Surrogate-model predictions

Im-3m Mo(111) on I-42d CuPN2(100) | ML-estimated r²SCAN+rVV10 (remark: this method failed a lab check: work of separation) | work of separation (WoS) 4.2 J/m2
hexagonal Ho(0001) on orthorhombic Nb<sub>2</sub>C(100) | ML-estimated r²SCAN+rVV10 | work of separation (WoS) 3.8 J/m2
Ce(001)/Ta<sub>2</sub>Si(112) (CuAl2 type) interface | ML-estimated r²SCAN+rVV10 (remark: this method has passed no lab check, and failed one on pairs that react) | interfacial cleavage energy 3.2 J/m2
R-3m PtCoO2(0001) on P3121 GeO2(01-11) | ML-estimated r²SCAN+rVV10 (remark: this method failed a lab check: work of separation) | work of separation (WoS) 4 J/m2